The following values are all machine-learning estimates of the named functional's results, rather than calculations or measurements. Some random noise has been added.

The value we adopt for the ML-HSE06 binding energy E<sub>b</sub> (neutral defects, positive means attraction) of the tin-lanthanum pair (Sn<sub>Ge</sub>–La<sub>Ge</sub>) in zinc-blende SiGe (ordered alloy) is about 0.4 eV.
Note on Hf on Si's site next to vanadium on Si's site in zinc-blende SiGe (F-43m, an ordered alloy): binding energy (positive if they attract) (between neutral defects) with ML-HSE06 is 0.4 eV.
[ML-HSE06] The trap binding energy (last interstitial only, all species neutral, positive if trapped) for a dopant-vacancy complex of composition Se3V in Si after capturing an extra Al atom between lattice sites is about 2.4 eV.
For one Al atom in an interstitial position held at the dopant-decorated vacancy Ga2V in diamond cubic silicon, we find the ML-HSE06 interstitial trapping energy (energy before capture minus energy after, neutral charge states throughout) to be 4.5 eV.
The entry for the complex formed by Zr in an interstitial position and a Sb-on-Ge substitution (Zr$_{i}$–Sb$_{Ge}$) in zinc-blende Si$_{0.5}$Ge$_{0.5}$ (atomically ordered alloy) records the ML-HSE06 binding energy E$_b$ (energy cost of separating the pair) for neutral pair from neutral constituents as 0.6 eV.
The ML-HSE06 data give the pair binding energy for neutral pair from neutral constituents (positive = bound) for the Cr-Sc pair (Cr_i–Sc_i) in silicon as 1.2 eV.
ML-HSE06 puts the complex binding energy for neutral pair from neutral constituents (energy released on pairing) for the Au–Pd complex (Au_Si–Pd_i) in zinc blende SiGe (an ordered alloy) at 1.29 eV.
In the ML-HSE06 description of N on Si's site next to Sn on Ge's site in zinc-blende SiGe (F-43m, an ordered alloy), the E_bind (> 0 is attractive) for neutral defects is 0.9 eV.
What does ML-HSE06 give for the binding energy for neutral defects (isolated defects minus complex) of Ti on Ge's site next to interstitial Mn in diamond-cubic Ge (Fd-3m)? 2.6 eV.
Method: ML-HSE06; property: binding energy (energy released on pairing) for neutral pair from neutral constituents; structure: a defect pair of substitutional Te and substitutional Pd in silicon (Si); value: about 2.4 eV.
If ML-HSE06 is used for the complex formed when the Sc interstitial joins the dopant-decorated vacancy B2V in diamond cubic Si (Fd-3m), the resulting interstitial trapping energy (energy before capture minus energy after, neutral charge states throughout) is 4.08 eV.
For the incremental binding energy (separate cluster and interstitial minus the combined complex, all neutral) of the defect in silicon-I made by adding the F interstitial to the dopant-decorated vacancy Bi2V, ML-HSE06 yields about 2.30 eV.
Density functional theory with ML-HSE06 puts the binding energy (positive if they attract) (between neutral defects) for interstitial Cl next to interstitial H in diamond-cubic Ge (Fd-3m) at 0.95 eV.
